Within ML-r²SCAN+rVV10, Ba₃GaAs (C2/m) is found to have a R_min at the reflectivity dip of 31.6 %. amorphous Te51La30Ti19 oxide was studied in ML-r²SCAN+rVV10 (remark: a learned potential made the glass), where its average cation coordination number equals 5.27.